# Approximate values from a learned model for known or invented materials

Calculations on cubic CdSe(110) covered by trigonal Ta2C(0001) with ML-r2SCAN+rVV10 with HSE06 band edges (remark: this method failed a lab check) yield an electron Schottky barrier of -0.4 eV.

With ML-DFT (r2SCAN), we obtain for a-SiO2/(V,Sr)O_x/a-HfO2 (V:Sr = 50:50 in the interlayer) (remark: a learned potential made the glass; this method failed a lab check; the HfO2 is largely crystalline) a ΔV_th of -0.64 V.